Task: estimate the ML-r2SCAN+rVV10 result for MgZn2Se3 (Cc).
Answer: longitudinal acoustic velocity 4.5 km s⁻¹

Task: estimate the ML-r2SCAN result for CaMgZn2Cu5As2 (I41md).
Answer: longitudinal acoustic velocity 4.6 km s⁻¹

Task: estimate the ML-r2SCAN result for Ga3Rh3In2 (Pmmm).
Answer: longitudinal acoustic velocity 4.6 km s⁻¹

Task: estimate the ML-r2SCAN+U result for Hf2Ti10Mn3O30 (P-4).
Answer: longitudinal acoustic velocity 7.6 km s⁻¹

Task: estimate the ML-r2SCAN result for V3Co2Cu6Ni4Pd6 (C2/m).
Answer: longitudinal acoustic velocity 5.4 km s⁻¹

Q: What does ML-r2SCAN give for Ni2Mn2Ag2GaAl (C222)?
A: The longitudinal acoustic velocity is 4.7 km s⁻¹.

Task: estimate the ML-r2SCAN result for Mg2Pd5Al (Pbam).
Answer: longitudinal acoustic velocity 5.1 km s⁻¹

Q: What does ML-r2SCAN give for CsCuO2 (Cmcm)?
A: The longitudinal acoustic velocity is 3.4 km s⁻¹.

Task: estimate the ML-r2SCAN result for Ca2Ir2GaSi (P4mm).
Answer: longitudinal acoustic velocity 4.4 km s⁻¹

Task: estimate the ML-r2SCAN result for Cu2AlSe3 (Imm2).
Answer: longitudinal acoustic velocity 4.5 km s⁻¹

Q: What does ML-r2SCAN give for Pt2P (Pnnm)?
A: The longitudinal acoustic velocity is 4.3 km s⁻¹.

Task: estimate the ML-r2SCAN+rVV10 result for Al7Te10 (R32).
Answer: longitudinal acoustic velocity 3.3 km s⁻¹